Surrogate-model predictions

rutile TiO2 in P42/mnm, Ba on Ti's site next to Mo on Ti's site by estimated HSE06 → stabilization energy of the pair in Ba_Ti(0) + Mo_Ti(+2) → Ba_Ti–Mo_Ti(+2) 0.1 eV
zinc-blende GaAs, interstitial Si [+1] by ML-predicted r2SCAN → rate-limiting migration barrier 0.89 eV
ZnTe, Si on interstitial sites in charge state +2, zinc-blende by surrogate HSE06 → migration enthalpy 0.79 eV
Si in Fd-3m, migration of interstitial Co, diamond-cubic, charge -1 by ML-predicted HSE06 → migration barrier 0.35 eV
molybdenite (MoS2) in P63/mmc, complex of a S vacancy and a Cl atom at an interstitial site by estimated HSE06 (remark: shallow levels aren't counted) → distance of the +1/0 level below the conduction band 1.29 eV
hexagonal BN, Ca on the B sublattice next to the S-on-N substitution by estimated HSE06 (remark: shallow levels aren't counted) → transition level above valence band (+1/0) 1.4 eV
rutile SnO2, Ca_Sn-Ga_Sn complex by surrogate HSE06 (remark: shallow levels aren't counted) → transition level below conduction band (-1/-2) 1.33 eV
2H-AlN, one P atom in place of a host Al atom next to substitutional Si on the N site by surrogate HSE06 → binding energy (Fermi level at the valence band's top) -1.62 eV
o-HfO2 in Pca21, S on O's site next to Y on Hf's site by ML-estimated HSE06 → Fermi-level-dependent binding energy at the conduction band's bottom -0.02 eV
α-Al2O3, S substituting for O adjacent to Zn on the Al sublattice by surrogate HSE06 → binding energy of the +5 complex 2.19 eV
wurtzite ZnO in P63mc, extra H atom between lattice sites immediately neighbouring substitutional Ta on the Zn site by surrogate HSE06 → binding energy of the complex formed via Ta_Zn(+1) + H_i(+1) → Ta_Zn–H_i(+2) -0.46 eV
low quartz (silica), pair made of a substitutional hafnium impurity at the silicon site and an interstitial vanadium atom by ML-predicted HSE06 (remark: shallow levels aren't counted) → acceptor level (0/−1) above Ev 6.43 eV
rock-salt MgO, nearest-neighbour pair of Sn substituting for Mg and Al occupying one Mg site by ML-estimated HSE06 → binding energy of the neutral pair 0.76 eV
baddeleyite (ZrO2), Cl_O-Sn_Zr pair by estimated HSE06 (remark: shallow levels aren't counted) → (+4/+3) level measured from the valence band maximum 0.01 eV
4H-silicon carbide in P63mc, complex of the F interstitial and the vanadium interstitial by ML-estimated hybrid DFT (HSE06) → E_bind (positive means attraction) for F_i⁻ + vanadium_i⁺ -> (F_i–vanadium_i)⁰ 1.2 eV
Mo, vacancy-mediated Sc_Mo (V_Mo partner), bcc by ML-estimated r2SCAN → migration energy 1.5 eV